Estimated by a model fitted to DFT

{"compound": "PdS2(001) with a LaRu2(110) overlayer", "method": "estimated r2SCAN+rVV10", "remark": "this method failed a lab check: work of separation", "work of separation per unit area [J/m²]": 2}
{"compound": "Nd2O2Se(0001) with a Ti6O(10-10) overlayer", "method": "estimated r2SCAN+rVV10", "remark": "this method failed a lab check: work of separation", "work of separation per unit area [J/m²]": 2.4}
{"compound": "Bi2Ru2O7(110) with a Mo3Te4(01-12) overlayer", "method": "estimated r2SCAN+rVV10", "work of separation per unit area [J/m²]": 1}
{"compound": "Ba2Nb5O9(001) with a LiZn(100) overlayer", "method": "estimated r2SCAN+rVV10", "work of separation per unit area [J/m²]": 1.7}